A fitted model's guesses for real and hypothetical materials.

According to ML-r2SCAN, Ca solute in hcp Co at 650 K has a free energy of segregation to grain boundaries of -1.36 eV.
At the ML-r²SCAN+rVV10 level, amorphous Ti70Zr19Sr11 oxide (remark: a learned potential made the glass) shows a density of 4.32 g/cm³.